ML estimates for possibly hypothetical materials (not simulated directly).

TiN (110)/single-layer ZrS$_2$ by ML-r2SCAN+rVV10 with HSE06 band edges (remark: this method failed a lab check) -> φ$_{Bn}$ 0.32 eV
Cu (110)/single-layer SnSe by ML-r2SCAN+rVV10 with HSE06 band edges (remark: this method failed a lab check) -> φ$_{Bn}$ 0.56 eV